LaY2Mg9 (R-3m) / ML-DFT (r2SCAN) / formation energy per atom: -0.09 eV atom⁻¹
ordered BaMg0.5Cd0.5S2O8 (Cc) / ML-DFT (r2SCAN) / effective mass of a hole (m*h): 14.2 mₑ
ReSO5 (I4_1md) / ML-r2SCAN+D4 / compression modulus: 73 GPa
MgSiO3 (C2/c), F on O's site, in the growth that favours it most / ML-r2SCAN with HSE06 band edges (remark: further charges may be stable) / formation energy for EF in the middle of the band gap: 0.41 eV
Rh(001) on top of MoB2(01−12) / ML-r2SCAN+rVV10 (remark: this method failed a lab check) / work of separation: 4.71 J/m^2
Y4Sb3Se(1 1 0) (Cmmm) / ML-r2SCAN+D4 / γ_surf: 1.31 J/m^2
Ta4N5(100) (I4/m)/BaZrO3(110) (Pm-3m) Schottky contact / ML-r2SCAN+rVV10 with HSE06 band edges (remark: this method failed a lab check) / n-type Schottky barrier: 0.46 eV
CuMg5O6 (P42/mmc), (101) surface / ML-r2SCAN+U / γ_surf: 1.48 J/m^2